Estimated by a model fitted to DFT

When a nearest-neighbor pair of substitutional Li on the In sublattice and Ga at an In site in bixbyite In2O3 is calculated with surrogate HSE06, the binding energy for Ga_In(0) + Li_In(-1) → Ga_In–Li_In(-1) is 0.25 eV.

We ran ML-HSE06 on Au on Si's site next to interstitial Co in diamond cubic Si and found that its binding energy (Fermi level at mid-gap) is 0.93 eV.

When the Sn_Ga-K_i pair in monoclinic Ga2O3 is calculated with estimated HSE06, the binding energy (positive if they attract) (Sn_Ga(+1) + K_i(+1) → Sn_Ga–K_i(+2)) is -0.38 eV.

We ran estimated HSE06 on the nearest-neighbour pair of C substituting for Zr and a single Y atom replacing Zr in monoclinic ZrO2 and found that its binding energy of the pair in charge state +1 is 1.05 eV.

We ran ML-HSE06 on Mn substituting for Al paired with a missing N atom in wurtzite AlN and found that its neutral complex dissociation energy is 3.46 eV.

When vanadium in an interstitial position paired with Mn in an interstitial position in monoclinic HfO₂ is calculated with ML-estimated hybrid DFT (HSE06), the pair binding energy (positive means attraction) for Mnᵢ• + vanadiumᵢ•• → (Mnᵢ-vanadiumᵢ)••• is 0.04 eV.

When an interstitial Cl atom paired with N substituting for Ga at nearest-neighbour distance in wurtzite GaN is calculated with estimated HSE06, the complex binding energy with E_F at the conduction band's bottom is 2.23 eV.

We ran estimated HSE06 on Sb substituting for In in the first coordination shell of one Si atom in place of a host P atom in zinc-blende InP and found that its energy released by the reaction Sb_In(+1) + Si_P(-1) → Sb_In–Si_P(0) is 0.67 eV.

When a vacancy of O next to interstitial Cr in alpha-SnO (space group P4/nmm) is calculated with surrogate HSE06, the binding energy at E_F = mid-gap is 1 eV.

When the Pd_C-N_i pair in 4H-SiC is calculated with ML-estimated HSE06, the fixed-charge binding energy (q = +1) is 1.64 eV.

When substitutional Ge on the Si sublattice next to a Ti_Hf substitution in hafnon, HfSiO4 is calculated with estimated HSE06, the energy lowering upon pairing, Ge_Si(0) + Ti_Hf(0) → Ge_Si–Ti_Hf(0) is 0.12 eV.

We ran ML-HSE06 on a nearest-neighbor pair of Si on the Hf site and Re on the Hf site in HfZrO4 (space group Pc) (an ordered alloy) and found that its binding energy (positive if they attract) (Re_Hf(+1) + Si_Hf(0) → Re_Hf–Si_Hf(+1)) is 0.24 eV.

We ran ML-estimated HSE06 on a complex of substitutional C on the As sublattice and Li in place of one Ga atom in zinc-blende GaAs (space group F-43m) and found that its energy lowering upon pairing, C_As(-1) + Li_Ga(-1) → C_As–Li_Ga(-2) is -0.14 eV.

When Re in place of one Al atom paired with an Al vacancy in α-Al2O3 is calculated with surrogate HSE06, the binding energy (attraction positive) for Re_Al(0) + v_Al(-3) → Re_Al–v_Al(-3) is 0.45 eV.

When Mg on the Si site next to interstitial Na in α-quartz SiO2 is calculated with surrogate HSE06, the binding energy of the pair in charge state +2 is 0.1 eV.

We ran estimated HSE06 on La on Mo's site next to a vacancy of Mo in bulk 2H-MoS2 and found that its fixed-charge binding energy (q = -2) is 1.3 eV.

When Mg substituting for Zn and Fe on the Ga sublattice on neighbouring sites in crystalline InGaZnO4, with Ga and Zn ordered in rows is calculated with surrogate HSE06, the binding energy (positive if they attract) (Fe_Ga(+1) + Mg_Zn(0) → Fe_Ga–Mg_Zn(+1)) is 0.06 eV.

We ran ML-HSE06 on Te on O's site next to interstitial Cl in anatase (TiO2) and found that its charge-conserving binding energy for Te_O(0) + Cl_i(0) → Te_O–Cl_i(0) is 0.27 eV.

When Mn at a B site paired with an extra, interstitial Mn atom in cubic BN is calculated with ML-HSE06, the binding energy (positive if they attract) (Mn_B(-1) + Mn_i(0) → Mn_B–Mn_i(-1)) is 1.81 eV.

We ran ML-predicted HSE06 on a missing As atom next to a V_As vacancy in In0.5Ga0.5As, with In and Ga in alternate (001) planes (the real alloy is mostly random) and found that its stabilization energy of the pair in v_As(+1) + v_As(+1) + e⁻ → v_As–v_As(+1) is 0.15 eV.

We ran ML-estimated HSE06 on the C_O-Li_i pair in bixbyite Y2O3 and found that its pair binding energy for a Fermi level at the conduction band's bottom is 0.62 eV.

When W on La's site next to interstitial F in hexagonal La2O3 is calculated with ML-predicted HSE06, the stabilization energy of the pair in W_La(+1) + F_i(-1) → W_La–F_i(0) is 0.44 eV.